# A fitted model's guesses for real and hypothetical materials (not simulated directly)

crystal & symmetry & case & functional & remark & result \\
\hline
tetragonal BeNaN & No. 129 & neutral nitrogen monovacancy (V$_{N}$), N-rich conditions & ML-r2SCAN & - & formation energy 4.28 eV \\
cubic MnZnCu (100) & No. 216 & - & ML-r2SCAN & - & work function φ 4.13 eV \\
monoclinic MnEu$_{2}$O$_{5}$ (112) & No. 12 & - & ML-r2SCAN & - & surface energy 0.97 J/m2 \\
NdPt2 & Fd-3m & (100) surface & ML-PBEsol & - & work function φ 3.43 eV \\
monoclinic Ga$_{4}$Rb$_{4}$H$_{7}$F & No. 11 & - & ML-r2SCAN & - & electron band mass 0.57 m_0 \\
ML MoS$_{2}$ supported on TaS$_{2}$ & - & - & ML-r2SCAN+rVV10 with HSE06 band edges & this method failed a lab check & n-type Schottky barrier 1.71 eV \\
orthorhombic K$_{2}$ZrO$_{4}$ & No. 63 & oxygen-on-zirconium antisite (O$_{Zr}$) & ML-r2SCAN with HSE06 band edges & further charges may be stable & (-1/0) charge transition level above the VBM 2.21 eV \\
rhombohedral HfZnO$_{3}$ & No. 148 & oxygen vacancy migration, ion charge: -2, path: the easiest & ML-r2SCAN on a learned potential's paths & - & activation energy for migration 0.74 eV \\